ML-r2SCAN+rVV10 with HSE06 band edges predicts that the Sb$_2$O$_3$ (100) (valentinite structure)/Co (0001) interface has an electron barrier of 1.16 eV.

ML-r2SCAN+rVV10 with HSE06 band edges predicts that the Sn-terminated CaSnO$_3$ (010) (orthorhombic perovskite structure)/Rh (001) interface has an electron barrier of 1.72 eV.

ML-r2SCAN+rVV10 with HSE06 band edges predicts that Ag(111) on BeO(11−20) (wurtzite structure) has an electron barrier of 4.98 eV.

ML-r2SCAN+rVV10 with HSE06 band edges predicts that the KMgF$_3$ (110) (cubic perovskite structure)/Ir (111) interface has an electron barrier of 4.09 eV.

ML-r2SCAN+rVV10 with HSE06 band edges predicts that Nb(110) on PbF2(111) (fluorite structure) has an electron barrier of 2.18 eV.

ML-r2SCAN+rVV10 with HSE06 band edges predicts that CuAu(101) on MgWO4(−111) (wolframite structure) has an electron barrier of 0.93 eV.

ML-r2SCAN+rVV10 with HSE06 band edges predicts that the Zr-terminated CaZrO$_3$ (010) (orthorhombic perovskite structure)/Ru (0001) interface has an electron barrier of 2.37 eV.

ML-r2SCAN+rVV10 with HSE06 band edges predicts that the Y$_2$O$_3$ (110) (bixbyite structure)/Au (111) interface has an electron barrier of 3.31 eV.

ML-r2SCAN+rVV10 with HSE06 band edges predicts that the Ga$_2$O$_3$ (0001) (corundum structure)/Ta (110) interface has an electron barrier of 0.61 eV.

ML-r2SCAN+rVV10 with HSE06 band edges predicts that the LaPO$_4$ (010) (monazite structure)/Cr (110) interface has an electron barrier of 3.03 eV.

ML-r2SCAN+rVV10 with HSE06 band edges gives the KCl (001) (rock salt structure)/Pt (111) interface an electron barrier of 3.73 eV.

ML-r2SCAN+rVV10 with HSE06 band edges gives the MgGa$_2$O$_4$ (001) (spinel structure)/Sn (100) interface an electron barrier of 1.48 eV.

ML-r2SCAN+rVV10 with HSE06 band edges predicts that In(101) on CaWO4(112) (scheelite structure) has an electron barrier of 1.05 eV.

ML-r2SCAN+rVV10 with HSE06 band edges gives Ni(111) on AlF3(01−12) (rhombohedral trifluoride structure) an electron barrier of 2.17 eV.

ML-r2SCAN+rVV10 with HSE06 band edges predicts that the LiF (001) (rock salt structure)/Pb (111) interface has an electron barrier of 6.00 eV.

ML-r2SCAN+rVV10 with HSE06 band edges gives the GeO$_2$ (100) (rutile structure)/Os (0001) interface an electron barrier of 0.76 eV.

ML-r2SCAN+rVV10 with HSE06 band edges predicts that Pb(111) on TiO2(001) (brookite structure) has an electron barrier of 0.43 eV.

ML-r2SCAN+rVV10 with HSE06 band edges predicts that the AlF$_3$ (10$\bar{1}$0) (rhombohedral trifluoride structure)/Ca (111) interface has an electron barrier of 2.45 eV.

ML-r2SCAN+rVV10 with HSE06 band edges gives the Ti-terminated PbTiO$_3$ (100) (tetragonal perovskite structure)/Os (0001) interface an electron barrier of 0.81 eV.

ML-r2SCAN+rVV10 with HSE06 band edges predicts that CoAl(110) on TiO2(110) (brookite structure) has an electron barrier of 0.35 eV.

ML-r2SCAN+rVV10 with HSE06 band edges gives Tl(0001) on HfSiO4(100) (zircon structure) an electron barrier of 2.10 eV.

ML-r2SCAN+rVV10 with HSE06 band edges gives the BeO (11$\bar{2}$0) (wurtzite structure)/Zn (0001) interface an electron barrier of 4.62 eV.

ML-r2SCAN+rVV10 with HSE06 band edges predicts that Pt3Sn(111) on LaScO3(100) (orthorhombic perovskite structure) has an electron barrier of 3.02 eV.

ML-r2SCAN+rVV10 with HSE06 band edges gives the YF$_3$ (001) (β-YF3 structure)/Sb (0001) interface an electron barrier of 4.66 eV.